We note that BaLiCl₃ has an ML-estimated elastic constant c44 of 21 GPa. We note that Sr2MnO3 has an ML-estimated elastic constant c44 of 68 GPa.